copper platinum telluride Cu2Pt3Te4 [No. 99] by ML-r2SCAN+rVV10 → predicted band gap 0.00 eV
BaMgSbH [P3m1] by ML-r2SCAN+rVV10 → predicted band gap 1.85 eV